crystal  space group  method  εs
magnesium bismuth arsenide MgBiAs  I4122, no. 98  ML-r2SCAN meta-GGA  20
beryllium gallium chloride BeGaCl4  P-42c, no. 112  ML-r2SCAN meta-GGA  5.9
barium scandium aluminum oxide Ba6Sc2Al4O15  C2, no. 5  ML-r2SCAN meta-GGA  18
wurtzite-stannite CdCu2GeSe4  -  ML-r2SCAN and r2SCAN+rVV10  13
K5PaO5  C2/m  ML-r2SCAN+U and HSE06  9
CsNa3Al24O48  I4/m  ML-r2SCAN+U, with HSE06's ε∞  9
AcSbSe3  Imm2, no. 44  ML-r2SCAN and r2SCAN+rVV10  28
yttrium indium selenide Y3InSe6  Cmc21, no. 36  ML-HSEsol  14
bismuth magnesium oxide Bi4MgO9  P2/c, no. 13  ML-r2SCAN meta-GGA  23
barium uranium neptunium oxide Ba2UNpO6  P-1, no. 2  ML-r2SCAN meta-GGA  25
FeCoNiCuO4  P21/c, no. 14  ML-r2SCANh  12
GaAs2  Pna21  ML-r2SCANh  12
lithium calcium silicide Li2Ca3Si2  R3m, no. 160  ML-r2SCANh  21
manganese tin sulfide Mn2SnS4  Pnma, no. 62  ML-r2SCAN and HSE06  13
Ba4AsCl5  I41/a, no. 88  ML-r2SCANh  9
Li8Zn4WSe2O8  P212121  ML-r2SCAN and HSE06  10
Sr2NdMoO6  P21/c  ML-r2SCAN+U and HSE06  31
CdGd2Al2O7  I4/mmm  ML-r2SCAN and HSE06  27
C13H18N2O5  P21, no. 4  ML-r2SCAN and r2SCAN+rVV10  3.8
BaMg2P2O7F2  Pmmn, no. 59  ML-r2SCAN+U and HSE06  8
hafnium oxide Hf3O5  P42/nmc, no. 137  ML-r2SCAN meta-GGA  38
barium aluminum oxide BaAl2O6  P-1, no. 2  ML-r2SCAN+rVV10  9
InBiMoO6  I4/mmm  ML-r2SCAN+U and PBEsol+U  74
rhodium iodide RhI3  R-3, no. 148  ML-r2SCAN+U+rVV10 and HSE06  8